Output of a DFT surrogate for possibly hypothetical materials (not calculations)

ML-r2SCAN+rVV10 predicts that a film of hafnium(0001) on Sr-terminated strontium molybdate(IV) (001) (remark: this method failed a lab check) has a work of separation of 1.86 J m-2. ML-r2SCAN+rVV10 gives Ni(001) on LiTaO3(10−10) (lithium niobate structure) (remark: this method failed a lab check) a work of separation of 1.50 J m-2. ML-r2SCAN+rVV10 predicts that a film of vanadium(110) on nickel disilicide (110) (remark: this method failed a lab check) has a work of separation of 4.38 J m-2. ML-r2SCAN+rVV10 predicts that a film of tin(100) on Si-terminated cobalt monosilicide (111) (remark: this method failed a lab check) has a work of separation of 1.97 J m-2. ML-r2SCAN+rVV10 predicts that a film of molybdenum(110) on ruthenium diboride (110) (remark: this method failed a lab check) has a work of separation of 4.99 J m-2. ML-r2SCAN+rVV10 gives a film of rhodium(111) on Mo-terminated trimolybdenum silicide (110) (remark: this method failed a lab check) a work of separation of 5.22 J m-2. ML-r2SCAN+rVV10 gives a film of lead(001) on TiAl-terminated Ti$_3$AlC(001) (remark: this method failed a lab check) a work of separation of 1.55 J m-2. ML-r2SCAN+rVV10 gives a film of hafnium(0001) on Ti-terminated titanium diboride (0001) (remark: this method failed a lab check) a work of separation of 4.42 J m-2. ML-r2SCAN+rVV10 predicts that a film of indium(101) on zinc blende-structured boron nitride (110) (remark: this method failed a lab check) has a work of separation of 0.47 J m-2. ML-r2SCAN+rVV10 gives a film of barium(110) on yttrium oxyfluoride (0001) (remark: this method failed a lab check) a work of separation of 0.40 J m-2. ML-r2SCAN+rVV10 gives K(110) on RuB2(110) (ruthenium diboride structure) (remark: this method failed a lab check) a work of separation of 1.47 J m-2. ML-r2SCAN+rVV10 gives a film of potassium(110) on potassium chloride (001) (remark: this method failed a lab check) a work of separation of 0.19 J m-2.